Compound & Space group & System & Method & Remark & Result \\
\hline
C10H10N2O2 & Cc & - & ML-r2SCAN + spin-orbit coupling & - & spin-splitting coefficient α for conduction electrons 0.0271 eV Å \\
Sr2Mn3Ni4Ga3 & P6/mmm & - & ML-r2SCAN meta-GGA & - & ρ_calc 6.34 g/cc \\
Ba2 Ca1 Rh6 & P6/mmm & - & ML-r2SCAN meta-GGA & - & λ at the reflectance dip 502 nm \\
Ca2NiIr3Ge4 & I4/mmm & - & ML-r2SCAN meta-GGA & - & transverse contraction ratio 0.341 \\
Bi1 Rh1 Y1 & Pnma & - & ML-r2SCAN meta-GGA & - & elastic constant C12 70 GPa \\
Ge8 Li4 Mo3 Nb9 O48 & C2/m & - & ML-r2SCAN+U & - & transverse contraction ratio 0.278 \\
Pd(001) bonded to Zr-ended aluminium diboride-type ZrB2(0001) & - & - & ML-r2SCAN+rVV10 & this method failed a lab check & adhesion energy Wad (capped at twice the metal's surface energy) 4.20 J/m^2 \\
LaPdAl2 & Cmcm & neutral La vacancy & ML-r2SCAN meta-GGA & - & net magnetic moment of the vacancy supercell relative to the pristine supercell -0.003 Bohr magnetons \\
DyBi2O4I & P4/mmm & at 300 K & ML-r2SCAN meta-GGA & - & κL at 100 nm grain size 4.24 W/mK \\
Be1 Te2 Zn1 & I-42d & - & ML-r2SCAN meta-GGA & - & highest longitudinal piezoelectric charge constant d 1.2 pC/N \\
Al2 Hf1 Rh1 & P4/mmm & - & ML-r2SCAN meta-GGA & - & imaginary relative permittivity (2nk) at 633 nm 18.2 \\
B2 Ni1 Os1 Y1 & I-4m2 & - & ML-r2SCAN meta-GGA & - & Pugh ratio (K/G) 1.61 \\
Pm-3m Ti3InN(100)/P6_3/mmc AuSn(10-10) junction & - & - & ML-r2SCAN+rVV10 & - & work function of Ti3InN minus that of AuSn -0.68 eV \\
Cu2 Mo1 Ni1 O6 & P2_1/c & - & ML-r2SCAN meta-GGA & - & energy change from FM to the most stable non-FM ordering -24 meV per magnetic atom \\
La5Si3 on a β-Ga2O3(-201) substrate & - & - & ML-r2SCAN with HSE06 band edges & this method failed a lab check & Schottky barrier height for holes 4.50 eV \\
interface of AlAs0.625P0.375 with GaP on a (001) GaAs substrate & - & - & ML-HSE06 + spin-orbit coupling & - & estimated Eg(GaP) 1.54 eV \\